Rb₄Zn₃As₂S₂ (C2/m, no. 12)
functional: ML-HSE06+D3
heat of formation: -0.83 eV atom⁻¹